Output of a DFT surrogate (not simulated directly):

When NaCoSe2 (P63/mmc) (temperature: 300) is calculated with ML-r2SCAN, the average LTC at room temperature excluding isotope scattering, from r2SCAN Boltzmann transport calculations is 7.8 W/(m·K). When a Hf5Ga3 contact to Ga2AsP(110) is calculated with ML-r2SCAN, the interface energy E_int is 0.08 J m⁻². When AuBr7 (P-1) is calculated with ML-r2SCAN+rVV10, the CBM effective mass is 1.16 mₑ. When Y3Mg3CuPdAl (P-6) is calculated with ML-r2SCAN, the bulk modulus is 65 GPa. We ran ML-r2SCAN+rVV10 on Re(0001) in contact with MoSi-terminated Mo3Si(001) (remark: this method failed a lab check) and found that its interfacial cleavage energy is 4.65 J m⁻². We ran ML-r2SCAN+rVV10 with HSE06 band edges on Os(0001) in contact with MgTiO3(0001) and found that its Schottky barrier height for electrons is 2.14 eV. We ran ML-HSE06 + SOC on the InxAl1−xP (x = 0.125)/GaP heterojunction, (001) orientation, at the in-plane lattice constant of GaAs (remark: this method failed a lab check) and found that its conduction band lineup (GaP measured from In0.125Al0.875P) is 0.21 eV. When HfZnMo6N8 (C2) is calculated with ML-r2SCAN, the orientation-averaged linear expansion coefficient α(300 K) is 5.9 ppm/K.